Compound, Space group, Case, Functional, Remark, Result
β-Al0.5Ga1.5O3/β-Al1.5In0.5O3 on β-Al1.25Ga0.75O3(010), -, -, an ML model of a dielectric-dependent hybrid with spin–orbit coupling, this method failed a lab check, valence band discontinuity ΔEv (positive if higher in β-Al₀.₅Ga₁.₅O₃) 0.28 eV
ordered Zr₀.₅Hf₀.₅O₂, "I4₁/a, tetragonal", O vacancy defect (VO), ML-HSE06 hybrid DFT, further charges may be stable, ε(0/1-) − Ev 5.19 eV
silicon diselenide (SiSe₂), "P2₁/c, monoclinic", (111̄) surface, ML-r2SCAN+D4, -, IP 6.08 eV
Ag₂SiSeS₂, "Cmc2₁, orthorhombic", -, ML-r2SCAN meta-GGA, -, ε_inf 6.63